Dy2 Ru7 Sb3 Si5 (Cmcm)
functional: ML-r2SCAN+rVV10
remark: 4f levels left out
predicted bandgap: 0.00 eV

Al6Zr2O (C2/m)
functional: ML-r²SCAN
formation energy from the elements: -0.83 eV atom⁻¹

CdS/InAs on InP(001)
functional: ML-HSE06 with spin–orbit coupling
remark: this method failed a lab check
valence band step from InAs to CdS: -1.48 eV

Cu1 P2 S6 Y1 (P-1), (131) slab, from the bulk band edges
functional: ML-HSE
ionisation energy: 6.51 eV

CsK2CuS2 (Pnnm), interstitial H
functional: an ML model of the study of a defect (r2SCAN+rVV10, against HSE06's band edges, with one trapped carrier's self-interaction removed)
remark: further charges may be stable
E_form (mid-gap Fermi level, growth conditions favoring the defect): 1.56 eV

glassy AgBTe (atomic ratio Ag:B:Te = 3:20:77)
functional: ML-r2SCAN+rVV10
remark: a learned potential made the glass
mass density: 5.36 g/cm3

RaSrCuWO6 (Cm)
functional: ML-r2SCAN+U
formation energy from the elements: -2.47 eV atom⁻¹

CoSn2(100) [I4/mcm] on BaSnO3(100) [Pm-3m]
functional: ML-r2SCAN+rVV10
remark: this method failed a lab check
work of separation W_sep: 1.20 J/m^2

Ba6SrMg2 (C2/m)
functional: ML-r²SCAN
predicted bandgap: 0.00 eV

As1 Mn1 Se1 (R-3m), (0001) slab
functional: ML-r2SCAN+rVV10
WF: 5.36 eV

glassy La–Y–Ti–O (18 at.% La, 12.3 at.% Y, 8.1 at.% Ti and 61.6 at.% O)
functional: ML-r2SCAN+rVV10
remark: a learned potential made the glass
mass density: 5.52 g/cm3

amorphous Ta49Al32Si19 oxide
functional: an ML model of a learned potential
mass density: 4.94 g/cm3

Ca2Ni (Pnma)
functional: ML-r²SCAN
ωp: 2.55 eV

Ca2 Na3 O12 P3 (C2/c)
functional: ML-HSE
predicted bandgap: 6.29 eV

Im-3m Li(110) on Fm-3m BaSe(100)
functional: ML-r2SCAN+rVV10
remark: this method failed a lab check
work of separation W_sep: 0.53 J/m^2

HfRu on Ge(110)
functional: ML-r²SCAN
interface energy E_int: 0.99 J/m^2

BaLa5Te2S6 (I-4)
functional: ML-r²SCAN
ωp: 1.45 eV

Ca1 Mn4 O4 Se4 Sr3 (Pccm), (010) slab, from the bulk band edges
functional: ML-HSE
ionisation energy: 4.76 eV

monolayer SnSe2 on 1T-TaS2
functional: ML-r2SCAN+rVV10
ideal work of separation (unrelaxed): 0.25 J/m^2

I4122 CdAs2(100) on I4/mcm Mo5Si3(101)
functional: ML-r2SCAN+rVV10
remark: this method failed a lab check
work of separation W_sep: 2.33 J/m^2

IrCa3 (P4/nmm)
functional: ML-r²SCAN
predicted bandgap: 0.00 eV

Zn4CO (P1), (010) surface
functional: ML-RPBE
ΔE_H (RPBE): 0.00 eV

Au2 Ce5 Ge1 (I4/mcm), (001) slab
functional: ML-r²SCAN
WF: 3.29 eV

SiSb4Se8 (F-43m), interstitial Si
functional: ML-HSE
remark: further charges may be stable
trap level Et − Ev (+1/0): 0.92 eV